Surrogate-model predictions

Task: estimate the ML-HSE06 result for the nearest-neighbour pair of N occupying one Al site and Ge occupying one Al site in wurtzite AlN.
Answer: defect-pair binding energy for Ge_Al(+1) + N_Al(0) → Ge_Al–N_Al(+1) 0.36 eV

Task: estimate the ML-predicted HSE06 result for a complex of the Ti_Ga substitutional defect and a single O interstitial at nearest-neighbour separation in ZB GaAs.
Answer: binding energy (positive if they attract) (Fermi level at mid-gap) 0.37 eV

Q: What does ML-estimated HSE06 give for Ti substituting for Ga next to Ta at a site normally held by Ga in wurtzite GaN in P63mc?
A: The stabilization energy of the pair in Ta_Ga(+1) + Ti_Ga(+1) → Ta_Ga–Ti_Ga(+2) is -0.11 eV.

Task: estimate the surrogate HSE06 result for a nearest-neighbor pair of a Li_i interstitial and a Ga atom at an interstitial site in β-Ga2O3 (remark: shallow levels aren't counted).
Answer: thermodynamic charge transition level (+2/0) from the valence band 4.13 eV

Q: What does estimated HSE06 give for the O vacancy as a nearest neighbour of the C-on-O substitution in antiferrodistortive SrTiO3 (remark: shallow levels aren't counted)?
A: The +6/+2 charge-state transition energy above the VBM is 2.55 eV.

Q: What does ML-r2SCAN give for Y atom at an interstitial site in charge state +3 in rhombohedral LaAlO3?
A: The energy barrier for diffusion (excluding formation) is 1.88 eV.

Q: What does ML-predicted HSE06 give for Na migration by the interstitial mechanism in ZrO2 in P42/nmc (tetragonal, charge +1)?
A: The hopping barrier for long-range diffusion is 1.94 eV.

Task: estimate the surrogate HSE06 result for the Be vacancy in the first coordination shell of substitutional Se on the O site in wurtzite BeO in P63mc.
Answer: energy gain upon Se_O(+1) + v_Be(0) → Se_O–v_Be(+1) 5.09 eV

Task: estimate the ML-HSE06 result for the P-on-Ge substitution as a nearest neighbour of Bi at a site normally held by Si in zinc-blende SiGe (an ordered alloy).
Answer: binding energy (positive if they attract) (Bi_Si(+1) + P_Ge(+1) → Bi_Si–P_Ge(+2)) -0.26 eV

Task: estimate the estimated r2SCAN result for N migration by the vacancy mechanism in LiTaO3 in R3c (rhombohedral, on O's site, paired with a vacancy of O, charge -1).
Answer: diffusion barrier 3.35 eV

Q: What does ML-estimated HSE06 give for Ga on Zn's site next to Ge on Zn's site in wurtzite ZnO (remark: shallow levels aren't counted)?
A: The E(+3/+2) − E_VBM is 1.9 eV.

Q: What does ML-estimated HSE06 give for the first-neighbour pair formed by an extra O atom between lattice sites and one Na atom in an interstitial position in monoclinic HfO2 (remark: shallow levels aren't counted)?
A: The transition level for +1/-1 relative to the VBM is 2.14 eV.

Task: estimate the ML-estimated r2SCAN result for Se(N) diffusing via V(N), q = 0 in BN in P63/mmc (hexagonal).
Answer: kinetic barrier to long-range diffusion 5.72 eV

Q: What does ML-HSE06 give for F substituting for O paired with interstitial Li in quartz (SiO2) in P3221?
A: The energy lowering upon pairing, F_O(+1) + Li_i(+1) → F_O–Li_i(+2) is -1.11 eV.

Task: estimate the estimated HSE06 result for a B atom occupying a W site next to Si substituting for Se in 2H-WSe2.
Answer: binding energy (attraction positive) for B_W(0) + Si_Se(0) + h⁺ → B_W–Si_Se(+1) 1.15 eV

Q: What does ML-estimated r2SCAN give for the -1 state of C-site Bi with an adjacent C vacancy in SiC (4H)?
A: The hopping barrier for long-range diffusion is 5.08 eV.

Q: What does ML-predicted HSE06 give for a single Mn interstitial adjacent to interstitial Cu in diamond cubic Si?
A: The binding energy (positive if they attract) (Cu_i(0) + Mn_i(0) → Cu_i–Mn_i(0)) is 0.87 eV.

Task: estimate the ML-predicted HSE06 result for Co at an interstitial site next to a single Al atom replacing Zr in HfZrO4 in Pc (an ordered alloy).
Answer: binding energy (positive if they attract) (Al_Zr(-1) + Co_i(0) → Al_Zr–Co_i(-1)) 0.55 eV

Task: estimate the estimated r2SCAN result for interstitial B in the +3 charge state in InGaAs2 in P-4m2 (ordered zinc-blende).
Answer: activation energy for migration 1.16 eV

Q: What does surrogate HSE06 give for a vacancy on the S sublattice next to the In-on-Mo substitution in 2H-MoS2 in P63/mmc?
A: The binding energy with pair and constituents neutral is 0.65 eV.

Q: What does estimated HSE06 give for substitutional silicon on the boron sublattice beside hafnium replacing a boron atom in zinc-blende BAs?
A: The binding energy (positive if they attract) (Fermi level at mid-gap) is -0.4 eV.

Q: What does estimated HSE06 give for the first-neighbour pair formed by one H atom in an interstitial position and a single Sc atom replacing In in zinc-blende InP?
A: The binding energy for Sc_In(0) + H_i(+1) → Sc_In–H_i(+1) is 0.22 eV.

Task: estimate the surrogate HSE06 result for the Ag_La substitutional defect directly beside one Cl atom in place of a host O atom in hexagonal La2O3.
Answer: complex binding energy with E_F at the conduction band's bottom 1.04 eV

Task: estimate the ML-HSE06 result for Ta on the Ge site next to the Ge vacancy in rutile GeO2.
Answer: pair binding energy (Ta_Ge(+1) + v_Ge(0) → Ta_Ge–v_Ge(+1)) 0.94 eV

Task: estimate the ML-HSE06 result for As substituting for O and one Ca atom in place of a host Al atom side by side in sapphire (Al2O3).
Answer: binding energy (positive if they attract) (As_O(+2) + Ca_Al(-1) → As_O–Ca_Al(+1)) 1.75 eV

Task: estimate the ML-HSE06 result for La on Ti's site next to interstitial O in anatase TiO2 in I41/amd.
Answer: binding energy (positive if they attract) (between neutral defects) 0.72 eV

Task: estimate the ML-predicted r2SCAN result for P in interstitial configuration carrying total charge +3 in Si3N4 in P63/m (β-phase).
Answer: migration barrier 0.65 eV

Task: estimate the ML-predicted HSE06 result for interstitial C and substitutional Mn on the Mg site on neighbouring sites in rock-salt MgO (remark: shallow levels aren't counted).
Answer: +3/+2 level relative to the VBM 1.43 eV

Q: What does surrogate HSE06 give for a Cl_N substitution next to a Co_i interstitial in sinoite (Si2N2O)?
A: The binding energy, neutral complex from neutral partners is 0.87 eV.

Task: estimate the ML-estimated HSE06 result for the hafnium vacancy beside strontium on the hafnium site in hafnon, HfSiO4 (remark: shallow levels aren't counted).
Answer: E(-2/-4) − E_VBM 2.36 eV

Task: estimate the estimated HSE06 result for a single F interstitial with the Na_i defect as its nearest neighbour in bixbyite In2O3 in Ia-3 (remark: shallow levels aren't counted).
Answer: CBM-referenced depth of ε(+1/0) 2.01 eV

Q: What does estimated HSE06 give for interstitial Li next to interstitial Li in germanium?
A: The binding energy (positive if they attract) (Li_i(+1) + Li_i(+1) → Li_i–Li_i(+2)) is -0.24 eV.